| compound | space group | functional | elastic constant (C44) [GPa] |
|---|---|---|---|
| Ta3AlCoGe3Se11 | I222 | ML-r²SCAN | 24.6 |
| CaCoMg2 | Cmcm | ML-r²SCAN | 29.0 |
| Cu2MgGaSe4 | I-4 | ML-r²SCAN+rVV10 | 26.5 |
| Al$_6$MgPd | P4/mmm | ML-r²SCAN | 40.7 |